{"formula": "Sr3NiTa2O9", "sg": "P-3m1", "case": "at 300 K", "xc": "ML-r2SCAN+U", "percentage share of four-phonon interactions in the scattering of heat-conducting phonons": 16.0}
{"formula": "tetragonal CuCaO2", "sg": "No. 123", "case": "300 K", "xc": "ML-r2SCAN", "percentage share of four-phonon interactions in the scattering of heat-conducting phonons": 11.1}
{"formula": "hexagonal Ca2H12PdPt", "sg": "No. 187", "case": "300 K", "xc": "ML-r2SCAN", "percentage share of four-phonon interactions in the scattering of heat-conducting phonons": 17.4}
{"formula": "cubic BiOF", "sg": "No. 216", "case": "300 K", "xc": "ML-r2SCAN", "percentage share of four-phonon interactions in the scattering of heat-conducting phonons": 13.0}
{"formula": "Ge3SrTe4", "sg": "P4/mmm", "case": "at 300 K", "xc": "ML-r2SCAN+rVV10", "percentage share of four-phonon interactions in the scattering of heat-conducting phonons": 20.3}
{"formula": "CaMgTeSe", "sg": "Pmc21", "case": "at 300 K", "xc": "ML-r2SCAN+rVV10", "percentage share of four-phonon interactions in the scattering of heat-conducting phonons": 13.2}
{"formula": "BiCrO4", "sg": "Cmmm", "case": "at 300 K", "xc": "ML-r2SCAN+U+rVV10", "percentage share of four-phonon interactions in the scattering of heat-conducting phonons": 5.45}
{"formula": "cubic AlIn7P8", "sg": "No. 216", "case": "300 K", "xc": "ML-r2SCAN", "percentage share of four-phonon interactions in the scattering of heat-conducting phonons": 17.7}